Machine-learning estimates, not calculations

* sinoite (Si2N2O), O on the N site paired with substitutional Sn on the Si sublattice: estimated HSE06 (remark: shallow levels aren't counted) transition level above valence band (-1/-3) 6.32 eV
* HfO2 (Pca21), N_O-Nb_Hf complex: ML-estimated HSE06 (remark: shallow levels aren't counted) +2/0 level, VBM-referenced 1.59 eV
* crystalline InGaZnO4, with Ga and Zn ordered in rows, first-neighbour pair formed by one Na atom in place of a host In atom and Sb substituting for Ga: ML-predicted HSE06 (remark: shallow levels aren't counted) E(+1/0) − E_VBM 0.39 eV
* monoclinic Ga2O3, complex of a vacancy on the O site and an extra, interstitial Co atom: ML-predicted HSE06 (remark: shallow levels aren't counted) +2/+1 ionization level above the VBM 2.59 eV
* sapphire (Al2O3), complex of Cu on the Al site and interstitial vanadium: ML-estimated HSE06 (remark: shallow levels aren't counted) (2+/3+) thermodynamic transition level above the valence band edge 0.29 eV
* bulk hexagonal BN, Sc_B-Zr_B complex: ML-HSE06 (remark: shallow levels aren't counted) energy of the 0/-1 transition above the valence band top 4.25 eV
* baddeleyite (ZrO2), V_O-K_i complex: estimated HSE06 (remark: shallow levels aren't counted) E(+3/+2) − E_VBM 3.56 eV
* hexagonal GeO2, Ba in place of one Ge atom next to a H_i interstitial: estimated HSE06 (remark: shallow levels aren't counted) transition level above valence band (+1/0) 1.74 eV
* HfSiO4 (I41/amd), interstitial Cu and an extra Ni atom between lattice sites side by side: ML-HSE06 (remark: shallow levels aren't counted) ε(+2/+1) above the valence band maximum 3.02 eV
* wurtzite GaN (P63mc), Zr at a site normally held by Ga in the first coordination shell of the Ti-on-Ga substitution: surrogate HSE06 (remark: shallow levels aren't counted) +2/+1 level, VBM-referenced 2.33 eV
* anatase TiO2, H atom at an interstitial site beside a Fe atom at an interstitial site: ML-HSE06 (remark: shallow levels aren't counted) thermodynamic charge transition level (+3/+2) from the valence band 2.29 eV
* silicon, 1NN complex of an interstitial Cr atom with the Ni interstitial: ML-estimated HSE06 (remark: shallow levels aren't counted) position of the +1/0 level above the VBM 1.06 eV
* 4H-SiC, scandium on the carbon site beside a magnesium atom occupying a silicon site: ML-estimated HSE06 (remark: shallow levels aren't counted) thermodynamic charge transition level (0/-1) from the valence band 1.63 eV
* rutile SnO2 (P42/mnm), complex of nitrogen replacing an oxygen atom and silicon in place of one tin atom: ML-estimated HSE06 (remark: shallow levels aren't counted) transition level above valence band (+4/+3) 0.82 eV
* wurtzite AlN (P63mc), Ag at an Al site paired with S substituting for N: ML-estimated HSE06 (remark: shallow levels aren't counted) transition level for +1/0 relative to the VBM 0.72 eV
* α-quartz SiO2 (P3221), Sn at a site normally held by Si next to Sn at a site normally held by Si: ML-predicted HSE06 (remark: shallow levels aren't counted) transition level above valence band (0/-1) 5.94 eV